Surrogate-model predictions

ML-predicted r2SCAN+rVV10 predicts that CsCl-type TmTl(111) on cubic SrF2(111) (remark: this method failed a lab check: work of separation) has a W_sep of 0.78 J/m2.
ML-predicted r2SCAN+rVV10 gives cubic LaSe(100) on tetragonal YSi2(101) a W_sep of 1.33 J/m2.
ML-predicted r2SCAN+rVV10 gives orthorhombic Ti6Ge5(010) on orthorhombic Cs2S3(010) (remark: this method failed a lab check: work of separation) a W_sep of 0.79 J/m2.
ML-predicted r2SCAN+rVV10 predicts that I4/mmm TaNi2(110) on Fm-3m K2O(111) (remark: this method failed a lab check: work of separation) has a W_sep of 1.71 J/m2.